Output of a DFT surrogate for known or invented materials (not first-principles results).

| Formula | Space group | Case | Theory | Remark | Result |
|---|---|---|---|---|---|
| TaC (100)/ML GaTe junction | - | - | ML-r²SCAN+rVV10 | - | work of adhesion W_adh for rigid separation 0.56 J/m^2 |
| Sn2In2ScMgS6 | P-1, triclinic | - | ML-HSE06 | - | predicted energy band gap 0.00 eV |
| crystalline FeN gate on ZrO2 | - | - | ML-r2SCAN | a learned potential made the glass; this method failed a lab check | effective work function 4.20 eV |
| melt-quenched amorphous GaAlZnOx (Ga:Al:Zn = 52:30:18) | - | - | ML-r2SCAN | a learned potential made the glass | low-frequency dielectric constant 10.6 |
| junction between InAs and In0.1875Al0.6875Ga0.125Sb (substrate: CdTe(001)) | - | - | ML-HSE06 with spin–orbit coupling | this method failed a lab check | valence-band offset (InAs minus In0.1875Al0.6875Ga0.125Sb) -0.11 eV |
| Ca4PNTe | Cmcm, orthorhombic | paired P-on-Te and Te-on-P antisites, charge: 0 | ML-r²SCAN+rVV10 | - | defect formation energy E_form of a closely spaced antisite pair 0.02 eV |
| melt-quenched amorphous Ge–Si–Sb–Te–Se (39 at.% Ge, 7 at.% Si, 2 at.% Sb, 6 at.% Te and 46 at.% Se) | - | - | ML-r²SCAN+D3 | a learned potential made the glass | predicted Eg excluding tail states 1.48 eV |
| Ag2SiS3 | Cc, monoclinic | - | ML-r2SCAN | - | modulus of rigidity (G) 14.3 GPa |